Estimates, from a fitted model

Table. ML-estimated melting point [K].
Cs3In2I9 = 709
Ho1 Sc3 = 1636
Ce1 I6 Rb3 = 875
C1 Cl1 P1 = 324
Cl4 I4 Sn3 = 453
Ge2 Nd2 O7 = 1739
Cl1 O1 = 157
Al9 Ru8 Tb26 [P4/mbm] = 1235
Br5 Cs2 La1 = 987
Mo5 N4 = 2082
Co8 In9 Lu26 = 1265
Ce1 I6 K3 = 857
Ba3 Fe1 H1 O4 [Pnma] = 1422
P5 Yb1 = 1179
Ba3 Cl12 Cs2 Mo1 = 915
K1 Na3 O2 = 1129
LaCd2 = 1227
Bi2 O1 Rh3 Se1 = 1213
CsPd3Br6Cl = 652
Ca5 Ni2 Si1 = 997
Ir2 Mg3 = 1448
N2 O9 V4 = 1079
Ho1 O3 Yb1 = 2639
Dy1 Eu1 = 1233